A machine-learned model estimated all of the following values to approximate the stated functional; they are not calculations or measurements. Some random noise has been added.

The predicted binding energy (neutral pair from neutral constituents, isolated defects minus complex) for Mg on Zr's site next to interstitial W in monoclinic ZrO2 (P21/c), using surrogate HSE06, is 6.4 eV.
Our surrogate HSE06 estimate of the E_b (neutral defects, isolated defects minus complex) for a vacancy of Sn next to Re on Sn's site in rutile SnO2 (P42/mnm) is 3.7 eV.
The pairing energy (neutral pair from neutral constituents, energy released on pairing) that surrogate HSE06 assigns to interstitial Ag next to interstitial C in rutile GeO2 (P42/mnm) is 1.6 eV.
The surrogate HSE06 data give the E_b (neutral defects, energy released on pairing) for S on O's site next to Sr on Be's site in wurtzite BeO (P63mc) as -0.7 eV.
The surrogate HSE06 result for the E_bind for neutral defects (positive if bound) of a vacancy of Al next to interstitial N in zinc-blende AlAs (F-43m) is 1.7 eV.
Note that the surrogate HSE06 association energy for neutral pair from neutral constituents (positive if bound) for the Cl_{i}–H_{i} center in rutile stannic oxide (No. 136) is 2.1 eV.
Going by surrogate HSE06, the pairing energy (positive = bound) for neutral defects for a W–La defect pair (W(Zr)–La(Hf)) in HfZrO₄ (hafnium zirconate) (Pc, chemically ordered alloy) should be 2.0 eV.
For Pd on Ga's site next to Zn on Ga's site in CuAu-I ordered InGaAs2 (P-4m2, an ordered alloy), the binding energy (positive if they attract) (between neutral defects) at the surrogate HSE06 level of theory is 0.4 eV.
When one fluorine atom adsorbed on the sheet paired with substitutional iron on the Mo site at nearest-neighbour distance in 1L MoSe2 is treated with surrogate HSE06, the binding energy (energy released when two neutral defects form a neutral pair) is 1.8 eV.
Note that the surrogate HSE06 binding energy (positive if they attract) (between neutral defects) for Ag on Be's site next to interstitial Hf in wurtzite BeO (P63mc) is about 8.3 eV.
[surrogate HSE06] The E_bind (energy cost of separating the pair) for neutral pair from neutral constituents for the C vacancy next to a Sc interstitial defect in 4H-silicon carbide is 3.20 eV.
Density functional theory with surrogate HSE06 puts the Eb (neutral defects, positive means attraction) for Sb substituting for Hf paired with a Zr vacancy in ZrHfO4 (Pc, monoclinic, an ordered alloy) at 3.9 eV.
Here the Eb for neutral defects (energy released on pairing) for the (Ta(W)–Br(S)) defect complex in 2H-tungsten disulphide (P63/mmc) is given by surrogate HSE06 as 1.4 eV.
Our surrogate HSE06 estimate of the binding energy (positive if they attract) (between neutral defects) for the bromine–nitrogen complex (Br_O–N_i) in rutile SnO2 (P42/mnm) is 1.2 eV.
Surrogate HSE06 predicts the binding energy (positive if they attract) (between neutral defects) for N-site Br complexed with N-site S (Br_N–S_N) in beta-Si3N4 to be 0.8 eV.
Evaluating the E_bind (neutral pair from neutral constituents, isolated defects minus complex) for the Au_Zr–Bi_O complex in monoclinic ZrO2 (P2_1/c, No. 14) with surrogate HSE06 gives 3.9 eV.
Next is interstitial Au next to interstitial H in wurtzite BeO (P63mc), where surrogate HSE06 puts the binding energy of the complex (neutral defects, isolated defects minus complex) at 4.08 eV.
In surrogate HSE06, the binding energy Eb for neutral pair from neutral constituents (isolated defects minus complex) associated with Br on As's site next to Ca on Ga's site in zinc-blende GaAs (F-43m) is 2.5 eV.
